# Learned estimates of DFT results for real and hypothetical materials (not simulated directly)

a-(SiO₂)₀.₄₅₇(Y₂O₃)₀.₁₇₃(ZrO₂)₀.₃₀₉(Ta₂O₅)₀.₀₆₂ by ML-r2SCAN (remark: a learned potential made the glass) => low-frequency dielectric constant 13.1
a-Al₃₇Te₆Se₅₇ by ML-r2SCAN (remark: a learned potential made the glass) => low-frequency dielectric constant 9.8
a-(ZnO)₀.₅₆₂(In₂O₃)₀.₁₉(Ga₂O₃)₀.₁₁₈(SiO₂)₀.₁₃₁ by ML-r2SCAN (remark: a learned potential made the glass) => low-frequency dielectric constant 12.6
amorphous Si91La9 oxynitride with 51% N by ML-r2SCAN (remark: a learned potential made the glass) => low-frequency dielectric constant 8.2
amorphous Hf47Y43Ta10 oxide by ML-r2SCAN (remark: a learned potential made the glass) => low-frequency dielectric constant 19.6
a-In₃₇Si₃₈Se₂₅ by ML-r2SCAN (remark: a learned potential made the glass) => low-frequency dielectric constant 21.1
a-(TiO₂)₀.₇₅₇(Nb₂O₅)₀.₁₃(HfO₂)₀.₁₁₃ by ML-r2SCAN (remark: a learned potential made the glass) => low-frequency dielectric constant 28.4
a-Si₈₈C₁₂ (at.%, mass density 2.411 g cm⁻³) by ML-r2SCAN (remark: a learned potential made the glass) => low-frequency dielectric constant 18.0
a-(SiO₂)₀.₈₄₂(B₂O₃)₀.₀₉₃(ZrO₂)₀.₀₆₆ by ML-r2SCAN (remark: a learned potential made the glass) => low-frequency dielectric constant 4.12
a-(HfO₂)₀.₆₁(GeO₂)₀.₃₉ by ML-r2SCAN (remark: a learned potential made the glass) => low-frequency dielectric constant 13.8
amorphous Nb36Sb8Se38Te18 by ML-r2SCAN (remark: a learned potential made the glass) => low-frequency dielectric constant 20.3
a-(TeO₂)₀.₉₂₅(Al₂O₃)₀.₀₇₅ by ML-r2SCAN (remark: a learned potential made the glass) => low-frequency dielectric constant 19.1
amorphous Cu52Al25Si23 oxide by ML-r2SCAN (remark: a learned potential made the glass) => low-frequency dielectric constant 8.7
a-(BaO)₀.₉₅₃(B₂O₃)₀.₀₄₇ by ML-r2SCAN (remark: a learned potential made the glass) => low-frequency dielectric constant 17.2
a-(Ta₂O₅)₀.₅₈(Al₂O₃)₀.₄₂ by ML-r2SCAN (remark: a learned potential made the glass) => low-frequency dielectric constant 13.0
amorphous Si68N12P11Zr9 oxide by ML-r2SCAN (remark: a learned potential made the glass) => low-frequency dielectric constant 4.95